Surrogate-model predictions

monoclinic HfO2 (P21/c), P on Hf's site next to a vacancy of Hf by estimated HSE06 (remark: shallow levels aren't counted) -> transition level ε(-3/-5) measured from the VBM 4.96 eV
sapphire (aluminum oxide), Nb(Al)–F(i) center by ML-HSE06 (remark: shallow levels aren't counted) -> acceptor ionization energy (0/-1) 5.52 eV
α-gallium(III) nitride, In(Ga)–V(Ga) center by ML-estimated HSE06 (remark: shallow levels aren't counted) -> transition level ε(+1/0) measured from the VBM 0.69 eV
HZO (Pc), Cd(Hf)–Y(Hf) center, an ordered alloy by ML-predicted HSE06 (remark: shallow levels aren't counted) -> acceptor ionization energy (0/-1) 0.88 eV
4H-silicon carbide, In(C)–Sr(Si) center by ML-estimated HSE06 (remark: shallow levels aren't counted) -> acceptor ionization energy (0/-1) 1.71 eV